Surrogate-model predictions

compound, functional, remark, work of separation (WoS) [J m-2]
R-3c Fe2O3(01-12) on Pna21 CdP2(010), ML-r2SCAN+rVV10, -, 0.74
F-43m AlP (111)A covered by P6_3/mmc SrAgP (0001), ML-r2SCAN+rVV10, -, 1.22
I-42d AgInS2 (101) covered by Fd-3m Ti2C (110), ML-r2SCAN+rVV10, this method failed a lab check: work of separation, 3.81
P4_2/mnm GeO2 (110) covered by I4_1/amd Sn (100), ML-r2SCAN+rVV10, this method failed a lab check: work of separation, 0.9